Calculated results with some random noise added

hexagonal GaN, Ge_Ga-Si_Ga pair | approximate HSE06 | binding energy evaluated at mid-gap -0.53 eV
C in Fd-3m, Sn-on-C substitution directly beside S occupying one C site | approximate HSE06 (remark: S_C–Sn_C(0) has rearranged away from the named sites; the host may rearrange around S_C–Sn_C(0); S_C–Sn_C(0) may not be converged; S_C–Sn_C(-1) has rearranged away from the named sites; the host may rearrange around S_C–Sn_C(-1); S_C–Sn_C(-1) may not be converged) | transition level for 0/-1 relative to the VBM 3.85 eV
monoclinic ZrO2, chlorine at an oxygen site paired with interstitial oxygen | approximate HSE06 | pair binding energy at total charge -1 0.63 eV
low quartz (SiO2), Mg_Si substitution beside substitutional F on the O sublattice | approximate HSE06 | binding energy (positive if they attract) (Fermi level at the conduction band's bottom) -1.03 eV
Hf0.5Zr0.5O2 in hafnia's polar orthorhombic form, with Hf and Zr in alternate (001) planes, La_Hf-Sc_Hf pair | approximate HSE06 (remark: the host may rearrange around La_Hf–Sc_Hf(0)) | binding energy (positive if they attract) (La_Hf(0) + Sc_Hf(0) → La_Hf–Sc_Hf(0)) 1.58 eV
W, Mn on the W site paired with a W vacancy, bcc | approximate r2SCAN | migration energy (in all three dimensions) 2.37 eV
MgO in Fm-3m, interstitial Zn diffusion, rock-salt, charge 0 | approximate HSE06 | migration enthalpy (in all three dimensions) 0.41 eV
polar orthorhombic HfO2, Al_Hf substitution paired with a vacancy on the oxygen site | approximate HSE06 | binding energy (positive if they attract) (Al_Hf(-1) + v_O(+2) → Al_Hf–v_O(+1)) 1.17 eV
4H-SiC, B on C's site next to a vacancy of C | approximate HSE06 | 0/-1 level below the conduction band minimum 0.66 eV
rutile SnO2, F_O substitutional defect and the V_Sn defect side by side | approximate HSE06 (remark: F_O–v_Sn(+2) can rearrange into a lower defect; the host may rearrange around F_O–v_Sn(+2); a lower state of F_O–v_Sn(+2) may be missing; F_O–v_Sn can rearrange into a lower defect; v_Sn(0) can rearrange into a lower defect; the host may rearrange around v_Sn(0); v_Sn can rearrange into a lower defect) | binding energy of the +2 complex 2.56 eV
orthorhombic Si2N2O, Al-on-Si substitution adjacent to the Al_Si substitutional defect | approximate HSE06 | -1/-2 thermodynamic level (from VBM) 2.39 eV
silicon, Sn on Si's site next to Zn on Si's site | approximate HSE06 | ε(-1/-2) above the valence band maximum 1.38 eV
zinc-blende GaAs, substitutional B on the Ga sublattice paired with substitutional Sn on the Ga sublattice | approximate HSE06 | binding energy in the neutral charge state 0.53 eV
wurtzite AlN, Ge_Al substitutional defect directly beside Y at a site normally held by Al | approximate HSE06 | Fermi-level-dependent binding energy at the valence band's top -0.1 eV
AlAs in F-43m, Co(i) in the +1 charge state, zinc-blende, unpaired electrons: 2 | approximate HSE06 | long-range migration barrier (in all three dimensions) 1 eV
InGaZnO4, Fe interstitial in the +2 charge state, ordered crystalline, unpaired electrons: 4 | approximate r2SCAN | activation energy for migration (along [0 1 0]) 0.19 eV